Estimates, from a fitted model

# ML-estimated index n; ML-estimated fundamental gap [eV]
TlIO4: 2.05 3.6
Zn0.986Bi0.0518Sb0.2072Te0.755 [F-43m]: 3.15 1.4
Cd3(OI)2: 2.23 2.7
NiB2F8: 1.36 6.0
Al0.79Sc0.21N: 2.20 5.2
Ba2GeO4: 1.84 5.1
Ca3As2O6: 1.77 4.2
Cs2Sn0.96In0.04I5.97: 2.08 1.2
Sr3Fe2Ge3O12: 1.89 2.6
FeTi2O2(PO4)2: 1.95 2.0
Ba3Ga1.92Ge3O12Yb0.08: 1.76 4.6
Rb0.15Na0.85ZnF3: 1.43 7.3
Tl2MgScF7: 1.66 5.5
K4Na3Pt2F15: 1.44 3.2
Cd3Mo2H4Se2O15: 1.88 4.0
Rb2Ba2Cr3S12: 2.35 1.6